Machine-learning estimates, not calculations

ML-predicted r2SCAN+rVV10 run on hexagonal Hf₃Al₃C₅(0001) covered by cubic CuAu₃(110) finished: work of separation per unit area = 3.05 J/m2
ML-predicted r2SCAN+rVV10 run on rhombohedral LiCoO₂(0001) covered by cubic SrPo(100) finished: work of separation per unit area = 0.91 J/m2
ML-predicted r2SCAN+rVV10 run on rhombohedral CdCl₂(0001) covered by cubic CuAu₃(110) (remark: this method failed a lab check: work of separation) finished: work of separation per unit area = 0.39 J/m2
ML-predicted r2SCAN+rVV10 run on tetragonal TiAlN₂(001) [rock salt (100)] covered by tetragonal Mo₃B₂(201) finished: work of separation per unit area = 2.91 J/m2
ML-predicted r2SCAN+rVV10 run on hexagonal Ti(0001) covered by cubic VH₂(111) finished: work of separation per unit area = 4.24 J/m2
ML-predicted r2SCAN+rVV10 run on orthorhombic K₂SO₄(001) covered by tetragonal Ta₂B(101) (remark: this method failed a lab check: work of separation) finished: work of separation per unit area = 0.69 J/m2
ML-predicted r2SCAN+rVV10 run on cubic Co₂MnSn(111) covered by trigonal TiTe₂(0001) finished: work of separation per unit area = 1.71 J/m2
ML-predicted r2SCAN+rVV10 run on cubic Mo₃Ga(111) covered by cubic ThN(111) finished: work of separation per unit area = 3.6 J/m2
ML-predicted r2SCAN+rVV10 run on hexagonal InGaO₃(101̄2) covered by cubic Co₂MnAl(111) (remark: this method failed a lab check: work of separation) finished: work of separation per unit area = 2.7 J/m2
ML-predicted r2SCAN+rVV10 run on Cu(111) on HfO₂(001) (baddeleyite type) (remark: this method failed a lab check: a work of adhesion's change between two substrates) finished: interface separation energy = 1.07 J/m2
ML-predicted r2SCAN+rVV10 run on Fm-3m Al(110) on Pnma NdRhO3(001) (remark: this method failed a lab check: work of separation) finished: work of separation per unit area = 3.42 J/m2
ML-predicted r2SCAN+rVV10 run on cubic ScPt(110) covered by rhombohedral LaCuO₃(101̄4) finished: work of separation per unit area = 4.14 J/m2
ML-predicted r2SCAN+rVV10 run on orthorhombic YScO₃(110) covered by monoclinic MoO₂(100) (remark: this method failed a lab check: work of separation) finished: work of separation per unit area = 2.14 J/m2
ML-predicted r2SCAN+rVV10 run on hexagonal Tm(0001) covered by tetragonal CuAl₂(110) finished: work of separation per unit area = 3.07 J/m2
ML-predicted r2SCAN+rVV10 run on monoclinic GdNbO₄(010) covered by tetragonal CoPt(100) (remark: this method failed a lab check: work of separation) finished: work of separation per unit area = 1.38 J/m2
ML-predicted r2SCAN+rVV10 run on R-3m NaErS2(0001) on P63/mmc Al5C3N(0001) finished: work of separation per unit area = 0.33 J/m2
ML-predicted r2SCAN+rVV10 run on tetragonal NbPd₃(001) covered by hexagonal Hf(101̄1) finished: work of separation per unit area = 4.8 J/m2
ML-predicted r2SCAN+rVV10 run on cubic Co₃O₄(111) covered by cubic Co₂MnSi(110) (remark: this method failed a lab check: work of separation) finished: work of separation per unit area = 2.18 J/m2
ML-predicted r2SCAN+rVV10 run on Ca(111) on tugarinovite-structured MoO₂(1̄01) (remark: this method has passed no lab check, and failed one on pairs that react) finished: interface separation energy = 3.02 J/m2
ML-predicted r2SCAN+rVV10 run on monoclinic SrBi₂O₄(100) covered by cubic LuPd(111) (remark: this method failed a lab check: work of separation) finished: work of separation per unit area = 1.05 J/m2
ML-predicted r2SCAN+rVV10 run on monoclinic Ir₄Si₅(001) covered by cubic Ac(100) finished: work of separation per unit area = 2.63 J/m2
ML-predicted r2SCAN+rVV10 run on rhombohedral Sr₂NBr(0001) covered by trigonal CaI₂(0001) finished: work of separation per unit area = 0.17 J/m2
ML-predicted r2SCAN+rVV10 run on tetragonal ZrGeO₄(001) covered by orthorhombic Ca₂Si(001) finished: work of separation per unit area = 1.35 J/m2
ML-predicted r2SCAN+rVV10 run on trigonal SrZn₂As₂(101̄1) covered by trigonal Ti₂O(0001) (remark: this method failed a lab check: work of separation) finished: work of separation per unit area = 1.88 J/m2
ML-predicted r2SCAN+rVV10 run on orthorhombic CaSO₄(100) covered by tetragonal ThSiO₄(100) finished: work of separation per unit area = 1.33 J/m2
ML-predicted r2SCAN+rVV10 run on rhombohedral KTbS₂(101̄4) covered by rhombohedral Ba₂BiSbO₆(112̄0) finished: work of separation per unit area = 0.67 J/m2
ML-predicted r2SCAN+rVV10 run on tetragonal BaS₃(001) covered by cubic BaTe(100) finished: work of separation per unit area = 0.36 J/m2
ML-predicted r2SCAN+rVV10 run on orthorhombic La₂TiO₅(001) covered by rhombohedral KTbS₂(0001) finished: work of separation per unit area = 0.83 J/m2
ML-predicted r2SCAN+rVV10 run on cubic HoMg(100) covered by cubic ScSe(100) finished: work of separation per unit area = 1.75 J/m2
ML-predicted r2SCAN+rVV10 run on W(110) on MoO3(100) (molybdite structure) (remark: this method failed a lab check: a work of adhesion's change between two substrates) finished: interface separation energy = 2.04 J/m2
ML-predicted r2SCAN+rVV10 run on P4/nmm PaAs2(001) on P-3m1 HfTe2(0001) finished: work of separation per unit area = 0.41 J/m2
ML-predicted r2SCAN+rVV10 run on cubic NdCd(110) covered by hexagonal PtSn(101̄1) finished: work of separation per unit area = 2.83 J/m2